Surrogate-model predictions

{"compound": "zinc-blende SiGe", "system": "Ga on Ge's site next to Se on Si's site, an ordered alloy", "method": "ML-HSE06", "binding energy at E_F = the valence band's top [eV]": 1.09}
{"compound": "HfZrO4", "space_group": "Pc", "system": "nearest-neighbour pair of the Ag_Zr substitutional defect and substitutional P on the Hf site, an ordered alloy", "method": "ML-predicted HSE06", "binding energy (positive if they attract) (Ag_Zr(-3) + P_Hf(-3) → Ag_Zr–P_Hf(-6)) [eV]": -0.63}
{"compound": "diamond cubic Si", "system": "Be on the Si site next to interstitial Cr", "method": "ML-predicted HSE06", "complex binding energy with E_F at mid-gap [eV]": 1.13}
{"compound": "InGaZnO4", "space_group": "P2/m", "system": "Br on O's site next to Ti on In's site, an ordered alloy", "method": "ML-predicted HSE06", "binding energy with the Fermi level at the valence band's top [eV]": -0.55}
{"compound": "monoclinic HfO2", "space_group": "P21/c", "system": "Ca on Hf's site next to Se on O's site", "method": "ML-estimated HSE06", "binding energy of the complex formed via Ca_Hf(-2) + Se_O(0) → Ca_Hf–Se_O(-2) [eV]": 0.37}
{"compound": "4H-SiC", "system": "F interstitial and substitutional Al on the Si site side by side", "method": "estimated HSE06", "binding energy (attraction positive) for Al_Si(-1) + F_i(-1) → Al_Si–F_i(-2) [eV]": -0.27}
{"compound": "hexagonal GaN", "system": "Ge_Ga substitution paired with an extra, interstitial Be atom", "method": "ML-estimated HSE06", "fixed-charge binding energy (q = +1) [eV]": 0}
{"compound": "zinc-blende InP", "system": "complex of substitutional Na on the In site and an extra N atom between lattice sites at nearest-neighbour separation", "method": "surrogate HSE06", "neutral binding energy [eV]": 1.61}
{"compound": "α-Al2O3", "system": "F replacing an O atom paired with an extra, interstitial Fe atom", "method": "ML-HSE06", "neutral binding energy [eV]": 1.09}
{"compound": "antiferrodistortive SrTiO3", "system": "Fe on Ti's site next to Nb on Sr's site", "method": "surrogate HSE06", "binding energy at E_F = the host's own trapped hole's level [eV]": -0.04}
{"compound": "monoclinic ZrO2", "system": "Al_Zr substitution paired with a W atom occupying a Zr site", "method": "estimated HSE06", "binding energy of the neutral pair [eV]": 3}
{"compound": "rutile TiO2", "space_group": "P42/mnm", "system": "Be on Ti's site next to Mg on Ti's site", "method": "surrogate HSE06", "pair binding energy (Be_Ti(0) + Mg_Ti(0) → Be_Ti–Mg_Ti(0)) [eV]": 0.85}
{"compound": "zircon-type HfSiO4", "system": "one Si atom in place of a host Hf atom immediately neighbouring Ga substituting for Hf", "method": "ML-predicted HSE06", "neutral complex dissociation energy [eV]": 0.71}
{"compound": "rutile GeO2", "space_group": "P42/mnm", "system": "C_Ge-Mg_Ge pair", "method": "ML-estimated HSE06", "binding energy for all-neutral constituents [eV]": 1.26}
{"compound": "diamond (C)", "system": "single Sb atom replacing C in the first coordination shell of one As atom in place of a host C atom", "method": "ML-estimated HSE06", "binding energy when E_F lies at the valence band's top [eV]": -3.7}
{"compound": "quartz (SiO2)", "space_group": "P3221", "system": "substitutional Mg on the Si sublattice beside substitutional Be on the Si sublattice", "method": "ML-predicted HSE06", "complex binding energy with E_F at the valence band's top [eV]": 2.29}
{"compound": "rutile SnO2", "system": "Ni_i interstitial beside silicon on the tin site", "method": "surrogate HSE06", "defect-pair binding energy for Si_Sn(+1) + Ni_i(+2) → Si_Sn–Ni_i(+3) [eV]": 0.44}
{"compound": "zinc-blende GaAs", "space_group": "F-43m", "system": "nearest-neighbour pair of a single Ga vacancy and the Cr interstitial", "method": "ML-predicted HSE06", "pair binding energy for a Fermi level at mid-gap [eV]": 2.2}
{"compound": "β-Ga2O3", "system": "P_Ga-Cl_i complex", "method": "surrogate HSE06", "fixed-charge binding energy (q = +2) [eV]": 0.14}
{"compound": "hexagonal La2O3", "system": "Lu_La-N_O pair", "method": "ML-HSE06", "binding energy with the Fermi level at the conduction band's bottom [eV]": -0.11}
{"compound": "bulk hexagonal BN", "system": "phosphorus atom occupying a boron site next to rhenium on the boron site", "method": "ML-predicted HSE06", "fixed-charge binding energy for P_B(+1) + Re_B(+1) → P_B–Re_B(+2) [eV]": 0.47}
{"compound": "rock-salt MgO", "system": "one Al atom in place of a host Mg atom next to the K interstitial", "method": "surrogate HSE06", "binding energy (positive if they attract) (between neutral defects) [eV]": 0.06}
{"compound": "zinc-blende ZnTe", "system": "nearest-neighbor pair of a zinc interstitial and an extra, interstitial copper atom", "method": "ML-estimated HSE06", "binding energy for Cu_i(+1) + Zn_i(+2) → Cu_i–Zn_i(+3) [eV]": -0.47}
{"compound": "beta-Si3N4", "space_group": "P63/m", "system": "C on N's site next to interstitial vanadium (V, which isn't a vacancy)", "method": "ML-predicted HSE06", "binding energy (positive if they attract) (between neutral defects) [eV]": 3.14}